Estimates, from a fitted model

Columns: ML-estimated bulk modulus [GPa]; ML-estimated melting point [kelvin]; ML-estimated formation enthalpy [eV per atom]; ML-estimated average volume per atom [Å³ per atom]
RbBiTe2 = 28 1025 -0.61 38.0
HgLi8Na2S2O12 = 53 1023 -2.04 11.01
Au12Eu2Sb7 = 77 997 -0.31 21.9
Li0.83Ge0.17 = 26 881 -0.30 16.15
I0.2Cl0.8F3 = 10 226 -0.91 16.43
K8Ca19C7 = 17 948 -0.06 37.5
TbTeCl = 47 1468 -2.02 28.5
Ba2P2S5 = 29 1157 -1.34 26.3
I0.05Zr0.95C0.94 = 210 3471 -1.05 13.51
Os2Mn2O7 = 170 1612 -1.49 11.11
Bi2Pb2Ga2Br2O7 = 49 1149 -1.50 18.17
InY2C = 80 1756 -0.59 22.1
YGe12Ir4 = 140 1369 -0.36 17.64
Cu2FeScZr8N9 = 200 2206 -1.52 12.39
ReSb2 = 120 1537 0.04 21.5
Ba0.3Sr0.7Te = 35 1877 -1.98 38.3
LuBa2SbO6 (Fm-3m, No. 225) = 150 2529 -3.04 14.60
ReGe = 220 1870 -0.08 14.80
Au2In7Ca = 59 771 -0.34 23.8
TeCuS2 = 45 732 -0.12 21.8
FeAs2S4 = 31 819 -0.31 20.5
Nb4Na2Te4O19 = 56 1271 -2.09 14.01
As2FeLa (Pnma, No. 62) = 80 1701 -0.93 20.8
Er2Al4CrGe2 = 90 1439 -0.54 18.57
Tb0.1Y0.9S = 100 2283 -2.29 20.8
Co2Ba3O6 = 100 1598 -2.26 15.59
Nb3O2 = 240 2154 -1.75 13.31
BaPdO2 = 76 1759 -1.88 17.29
MgNa2Ge = 30 993 -0.27 24.9
Pd0.2Ru0.8 = 280 2142 0.04 13.80
Ga0.51Bi1.49O3 = 76 1239 -1.45 15.06
AgI0.99Br0.01 = 24 735 -0.31 34.1